These calculated values have been blurred a little, so none is exact

When the Li_Zn–V_In center in InGaZnO4 (IGZO) (space group P2/m, #10) (ordered alloy) is calculated with approximate HSE06 (remark: Li_Zn–v_In(0) can rearrange into a lower defect; the host may rearrange around Li_Zn–v_In(0); Li_Zn–v_In can rearrange into a lower defect; the host may rearrange around v_In(0)), the binding energy (positive if bound) for neutral defects is 1.44 eV.
When the Al_Zn–F_O center in wurtzite zinc(II) oxide (space group P6_3mc, #186) is calculated with approximate HSE06, the binding energy (positive if bound) for Fermi energy at mid-gap is -0.88 eV.
When the Y_Hf–Zr_Hf center in m-hafnium dioxide is calculated with approximate HSE06, the binding energy (positive if bound) for Y_Hf^{-} + Zr_Hf^{0} ⇌ (Y_Hf-Zr_Hf)^{-} is -0.09 eV.
We ran approximate HSE06 on Cd on In's site next to a vacancy of P in zinc-blende InP (space group F-43m) and found that its binding energy (positive if bound) for Cd_In^{-} + V_P^{3+} ⇌ (Cd_In-V_P)^{2+} is 1.06 eV.
We ran approximate HSE06 on the Al_Sc–Mg_Sc center in cubic scandium(III) oxide (space group Ia-3, #206) and found that its binding energy (positive if bound) for Al_Sc^{0} + Mg_Sc^{0} ⇌ (Al_Sc-Mg_Sc)^{0} is 0 eV.
When the Sc_Al–Y_Al center in w-aluminum nitride is calculated with approximate HSE06, the acceptor ionization energy (-/0) is 5.65 eV.
When the Al_Si–O_C center in 4H-silicon carbide is calculated with approximate HSE06, the E(0/+) - E_VBM is 2.58 eV.
We ran approximate HSE06 on the N_O–N_O center in α-aluminium oxide and found that its binding energy (positive if bound) for N_O^{0} + N_O^{0} ⇌ (N_O-N_O)^{0} is 0.84 eV.
When Ti_i diffusion in rutile germanium oxide (2+ charge state) is calculated with approximate r2SCAN (remark: At the highest saddle the closed shell isn't the lowest electronic state), the E_m along [0 0 1] is 2.62 eV.
We ran approximate HSE06 on Ru_i diffusion in zinc-blende gallium(III) arsenide (neutral charge state, unpaired electrons: 2) (remark: The search reached its limit of time before it had tried every likely hop, so a lower path is likelier than usual) and found that its three-dimensional migration energy is 1.06 eV.
We ran approximate r2SCAN on F_i diffusion in rock-salt magnesia (1+ charge state) (remark: At the highest saddle the closed shell isn't the lowest electronic state) and found that its three-dimensional migration energy is 2.46 eV.
We ran approximate HSE06 on the Ti_Hf–V_Hf center in hafnon (hafnium orthosilicate) (remark: Ti_Hf–v_Hf(-5) may not be converged; v_Hf(-4) may not be converged) and found that its binding energy (positive if bound) for Ti_Hf^{-} + V_Hf^{4-} ⇌ (Ti_Hf-V_Hf)^{5-} is -1.21 eV.